Surrogate-model predictions

TbHg(111) on top of CaTi2O4(001) / surrogate r²SCAN+rVV10 / work of separation per unit area: 2.1 J/m2